Neural-network predictions for materials that may not exist:

ML-r2SCAN+rVV10 with HSE06 band edges run on Bi(0001)/Cu2O(111) finished: n-SBH = 0.93 eV
ML-r2SCAN+U run on Ni2SiO4 [Fd-3m], (111) surface, from the bulk band edges finished: ionization energy = 4.64 eV
ML-r2SCAN meta-GGA run on Y2Sc4In6Bi3Se18 [P1] finished: enthalpy of formation = -1.16 eV per atom
an ML model of a learned potential run on amorphous Si71Sr29 oxynitride with 22% N finished: density = 3.16 g/cm³
ML-HSE06 hybrid DFT run on ClF3FrSTb [Pbcm, No. 57], chlorine-on-sulfur antisite (remark: further charges may be stable; 4f levels left out) finished: trap level E_t − E_v (+1/0) = 1.53 eV
ML-r2SCAN meta-GGA run on O6Ru2W [P321, No. 150] (remark: without LO-TO splitting) finished: maximum zone-center phonon frequency (no LO-TO splitting) = 772 cm⁻¹
ML-r2SCAN meta-GGA run on ordered ZnGe0.5Si0.5P2 [I-4, No. 82] finished: static dielectric constant = 11.7
ML-r2SCAN+U run on BBa2O4 [P21/c, No. 14], temp. 300 K finished: lattice contribution to thermal conductivity in the isotopically pure limit = 1.08 W/m·K
ML-r2SCAN meta-GGA run on Eu4MgC3P2 [C2], (102) surface finished: surface energy per unit area = 0.76 J/m2
ML-r2SCAN meta-GGA run on Hf2Ni on H-terminated diamond(110) finished: interface energy E_int = 0.94 J/m2
ML-r2SCAN meta-GGA run on Ca2Cu2Mg3 [Cmmm, No. 65], interchange of one Mg atom and one Ca atom, charge: 0 finished: site-exchange energy for two neighboring atoms = 0.77 eV
ML-r2SCAN+rVV10 run on Au3Bi2Cd [R-3m, No. 166] finished: bulk modulus K = 92 GPa
ML-HSE06 hybrid DFT run on Ba3Sn2 [P43212, No. 96], substitutional nitrogen impurity at the tin site (remark: further charges may be stable) finished: trap level E_t − E_v (+1/0) = 0.44 eV
ML-r2SCAN and r2SCAN+rVV10 run on Ag(C4H4Sb2)(SbO2) [C2/c, No. 15] finished: static dielectric constant = 9.0
ML-RPBE run on Hf2GeSi [Amm2], (211) surface finished: CO adsorption energy using the revised PBE functional of Hammer, Hansen and Nørskov = -1.12 eV
ML-r2SCAN meta-GGA run on Ca3BaTe4 [R-3m] finished: electronic part of the relative permittivity at the r²SCAN level = 5.73
ML-r2SCAN meta-GGA run on C2GaMn4Sn [P-6m2, No. 187] finished: plasma frequency = 2.82 eV
ML-HSE06 hybrid DFT run on As4BaMg5 [P-3m1, No. 164], substitutional molybdenum impurity at the arsenic site (remark: further charges may be stable) finished: trap level E_t − E_v (+1/0) = 0.43 eV
ML-r2SCAN meta-GGA run on amorphous Si38La36Al18Ti8 oxide (remark: a learned potential made the glass) finished: predicted band gap including tail states = 3.72 eV
ML-r2SCAN+rVV10 run on Sn(100)/IrO2(110) (remark: this method failed a lab check) finished: ideal work of separation = 2.27 J/m2
ML-r2SCAN meta-GGA run on Ca2O3Sr [Cmmm, No. 65] finished: electron band mass = 0.56 m0
ML-r2SCAN+rVV10 run on CaSi2 [P-3m1], (10-10) surface finished: vacuum work function = 3.28 eV
ML-r2SCAN and r2SCAN+rVV10 run on InNaS2 [I4/mcm, No. 140] finished: electronic contribution to the dielectric constant = 5.19
ML-r2SCAN meta-GGA run on ordered Mg0.2Zn0.8Se [Pca21, No. 29] finished: G-modulus = 26.3 GPa